| formula | symmetry | theory | 589 nm refractive index |
|---|---|---|---|
| YV6SnMoO12F7 | I-4 | ML-r²SCAN shifted to the HSE06 gap | 2.27 |
| Li2MnP2O7 | P21/c, #14 | ML-r²SCAN+U shifted to the HSE06 gap | 1.62 |
| K4Rb8Be4ZnSe12O5 | C2/m | ML-r²SCAN shifted to the HSE06 gap | 2.03 |
| NaMnF5 | Pmmn, #59 | ML-r²SCAN+U shifted to the HSE06 gap | 1.58 |
| Ba2Mg2S5 | C2/m, #12 | ML-r²SCAN+rVV10 shifted to the HSE06 gap | 2.23 |
| K7Fe5S10 | C2/c | ML-r²SCAN+rVV10 shifted to the HSE06 gap | 2.37 |
| Li5ReO6 | C2/m | ML-r²SCAN shifted to the HSE06 gap | 2.31 |
| Bi6HgTe10 | R-3m, #166 | ML-r²SCAN+rVV10 shifted to the HSE06 gap | 6.23 |
| SrMg2Se4 | Immm | ML-r²SCAN+rVV10 shifted to the HSE06 gap | 2.64 |
| MnSrF6 | R-3, #148 | ML-r²SCAN+U shifted to the HSE06 gap | 1.57 |
| PaVO4 | P21/c, #14 | ML-r²SCAN+U shifted to the HSE06 gap | 2.34 |
| CsLiThO3 | Cmcm, #63 | ML-r²SCAN shifted to the HSE06 gap | 1.85 |